ML-r2SCAN with HSE06's shift gives non-crystalline aluminum barium oxide (Al₀.₈₃Ba₀.₁₇O₁.₄₁₅) (remark: a learned potential made the glass; this method failed a lab check) an estimated Tauc gap of 5.62 eV.
ML-r2SCAN gives a (102)-oriented surface of tetragonal ordered Ba₀.₅Sr₀.₅WO₄ in I-4, #82 a surface energy of 0.60 J/m².
ML-r2SCAN with HSE06's shift predicts that non-crystalline tellurium indium gallium silicon oxide (Te₀.₄₄In₀.₄₂Ga₀.₁Si₀.₀₄O₁.₇₄) (remark: a learned potential made the glass; this method failed a lab check) has an estimated Tauc gap of 3.45 eV.
ML-r2SCAN+U predicts that monoclinic FeGdV₂O₈ in C2/m, #12 has a shear modulus of 44.2 GPa.
ML-r2SCAN+rVV10 with HSE06 band edges gives Cmcm ScGe₂ (021)/F-43m SiC (100) (remark: this method failed a lab check) an electron barrier of 0.43 eV.
ML-r2SCAN predicts that a (20-1)-oriented surface of monoclinic Y₃Mg₇Tl₄ in C2/m, #12 has a surface energy of 0.86 J/m².
ML-HSE06 predicts that triclinic Ni₃TiO₅ in P-1, #2 has an estimated band gap of 3.63 eV.
ML-r2SCAN gives monoclinic Y₃Er₉VIn₃C₇ in Pm, #6 a phonon-limited resistivity at 300 K of 73 μΩ cm.
ML-r2SCAN gives monoclinic Sr₃PdAu₁₀O₂₀ in C2/m, #12 a formation energy of -0.81 eV per atom.
ML-r2SCAN+rVV10 predicts that VRh2Te6 in C2/m has a plasma frequency of 1.79 eV.
an ML model of a dielectric-dependent hybrid+SOC gives the junction between KTaO₃ and BiAlO₃ (substrate: SrSnO₃(001)) (remark: this method failed a lab check) a hole barrier from the first layer into the second of -0.52 eV.
ML-r2SCAN+rVV10 predicts that non-crystalline Se-Ge-S (22 at.% Ge and 11 at.% S, balance Se) (remark: a learned potential made the glass) has a density of 3.92 g/cm³.
ML-r2SCAN gives crystalline Nb3Al on amorphous Al2O3 (remark: a learned potential made the glass) a unrelaxed work of separation of 2.59 J/m².
ML-r2SCAN+rVV10 with HSE06 band edges predicts that Cu (111) bonded to TiO₂ (110) (rutile type) has an electron barrier of 0.49 eV.
ML-r2SCAN predicts that CaInBSiO6 in Pc has an electronic permittivity by r2SCAN of 3.38.
ML-r2SCAN+rVV10 with HSE06 band edges predicts that Fm-3m NdSe (100)/R-3m KTbS₂ (10-11) (remark: this method failed a lab check; 4f levels left out) has an electron barrier of 0.17 eV.
ML-r2SCAN gives non-crystalline Hf-Te-Zr-O (cation ratio Hf:Te:Zr = 62:20:18) (remark: a learned potential made the glass) a static dielectric constant of 19.0.
ML-r2SCAN with HSE06 band edges gives the point defect Cl_{C} in rhombohedral B₄C in R-3m, #166 (remark: further charges may be stable) a transition level above valence band (0/-1) of 2.33 eV.
ML-r2SCAN gives rhombohedral Lu₄MgBeO₈ in R3m, #160 an electron effective mass of 0.47 electron masses.
ML-r2SCAN predicts that tetragonal Ca₂ZnGe₂OS₆ in P-42₁m, #113 (T = 300 K) has an isotopically pure lattice thermal conductivity of 1.54 W/(m K).
ML-r2SCAN predicts that HfO₂ with a crystalline W₃Zr overlayer (remark: a learned potential made the glass; this method failed a lab check) has an effective work function of 3.72 eV.
ML-r2SCAN, from the Fermi surface gives trigonal SnMoS in P3m1, #156 a mean plasma frequency of 4.75 eV.
ML-r2SCAN predicts that a (101)-oriented surface of monoclinic MnFe₂Ga₃ in C2/m, #12 has a work function of 4.53 eV.
ML-r2SCAN+rVV10 gives non-crystalline tantalum silicon yttrium oxide (Ta₀.₆₇Si₀.₂₄Y₀.₀₉O₂.₂₉) (remark: a learned potential made the glass) a density of 6.17 g/cm³.